At the ML-r²SCAN+U shifted to the HSE06 gap level, monoclinic TiSc2MgS6 (space group P2_1/c) shows a threshold energy for direct absorption of 1 per micrometer of 1.94 eV.
According to ML-r²SCAN+rVV10 shifted to the HSE06 gap, tetragonal Pb2TlF5 (space group I4/mcm) has a threshold energy for direct absorption of 1 per micrometer of 5.02 eV.
At the ML-r²SCAN shifted to the HSE06 gap level, triclinic Ce2MgCuHg2F14 (space group P-1) shows a threshold energy for direct absorption of 1 per micrometer of 2.64 eV.
According to ML-r²SCAN shifted to the HSE06 gap, KRb3AsAuF12 (space group C2/c) has a threshold energy for direct absorption of 1 per micrometer of 4.21 eV.